A fitted model's guesses (not calculations).

glassy 93SiO₂·5.3Al₂O₃·1.6La₂O₃ by ML-r²SCAN (remark: a learned potential made the glass) => predicted gap with tail states 4.78 eV
K6AlInO6 in Cm by ML-r2SCAN+U => shear modulus 17.8 GPa
osmium in nickel at 850 K by ML-r²SCAN => free energy of segregation to grain boundaries -0.15 eV
CdPdF6 in P-3m1 by ML-r2SCAN+U => mean electron mass 3.3 electron masses
FeGaMgO4 in Imma by ML-r²SCAN (remark: without LO-TO splitting) => top optical phonon 690 cm⁻¹
Pm-3n Mo3Ga(110)/Pbcn AlTaO4(010) by ML-r2SCAN+rVV10 (remark: this method failed a lab check) => work of separation 2.04 J/m²
Zr in P63/mmc, dilute Mg impurity by ML-r²SCAN => heat of solution from its element 0.23 eV
BaF6H2Sr in C2/c by ML-r²SCAN (remark: without LO-TO splitting) => top optical phonon 2202 cm⁻¹
Hf2Na6O7 in C2/c, V_Na center by ML-r2SCAN with HSE06 band edges (remark: further charges may be stable) => transition level above valence band (+1/0) 0.58 eV
Li3O12Sb4Sc in P63mc, O vacancy (V_O) diffusion, ion charge: -2, path: the easiest by ML-r2SCAN on a learned potential's paths => migration barrier 1.11 eV
body-centered cubic Ni, dilute Au impurity by ML-r²SCAN => heat of solution from its element 0.92 eV
Ag2Mg5Sb4 in I-42m by ML-HSEsol (remark: without LO-TO splitting) => top optical phonon 269 cm⁻¹
Bi5Co2Rh3S15 in P-1 by ML-r2SCAN+rVV10, quasi-harmonic to first order => mean linear thermal expansion at 300 K by r2SCAN 9.9 10⁻⁶/K
Al2MgO4 in Pnma, Br_O center, growth conditions most conducive to defect formation by ML-r2SCAN with HSE06 band edges (remark: further charges may be stable) => formation energy with Fermi level in mid gap 3.71 eV
Ag2Zn2O5 in P-3m1, (10-11) surface by an ML model of the study of adsorption in HSE06+D4 (starting from r2SCAN's structures) => adsorption energy of H by HSE06+D4 -2.13 eV
SiSnOxNy glass (Si:Sn = 67:33, O:N = 95:5) by ML-r2SCAN with HSE06's shift (remark: a learned potential made the glass; this method failed a lab check) => predicted Tauc gap 4.04 eV
P4/mmm TiAlN2(001) [rock salt (100)]/Cmcm BaPdS2(110) by ML-r2SCAN+rVV10 (remark: this method failed a lab check) => work of separation 1.42 J/m²
Ge0.90625Sn0.09375/InP on GaAs(110) by ML-HSE06 + SOC (remark: this method failed a lab check) => hole barrier from the first layer into the second 0.96 eV
Ho(TeO3)Cl in Pnma, at 300 K by ML-r²SCAN => isotopically pure lattice thermal conductivity 1.75 W/(m K)
Au4BCu2InS10Sn2 in P2221, (310) facet by ML-r²SCAN => surface energy 0.32 J/m²
MgO8Ta2Zr in Immm, (100) facet by ML-r²SCAN => ionization potential 7.66 eV
Mn4O7 in P-1 by ML-r2SCAN+U => predicted band gap 0.50 eV
Al12Ga3Pt in Pmmm by ML-r²SCAN => predicted band gap 0.00 eV
AgCaCoF6 in P42nm by ML-r2SCAN+U => energy of formation -2.61 eV per atom
BrC2ClSY4 in P21 by ML-r2SCAN+D4 => shear modulus 39.3 GPa
ZnxMg1−xS (x = 0.0625)–ZnSe1−xTex (x = 0.1875) heterointerface on Zn0.5625Mg0.4375S(001) by ML-HSE06 + SOC (remark: this method failed a lab check) => electron barrier from the first layer into the second -0.36 eV
BiIn2S6Sb in P21/m by ML-r2SCAN and r2SCAN+rVV10 => electronic permittivity 8.6
LaNTe2Zn2 in Imm2 by ML-r²SCAN => predicted band gap 1.46 eV
Rb3Ba6Ce2YSe15 in I-4m2, #119, Se-on-Ce antisite defect by ML-r2SCAN with HSE06 band edges (remark: further charges may be stable) => transition level above valence band (+1/0) 0.36 eV
Al3Ti4Sc7 in R3 by ML-r²SCAN => energy of formation -0.17 eV per atom
interface between Bi(0001) and ilmenite-type ZnTiO3(10−14) by ML-r2SCAN+rVV10 with HSE06 band edges => electron barrier 1.12 eV
BaPdTm in Pnma by ML-r²SCAN => energy of formation -0.52 eV per atom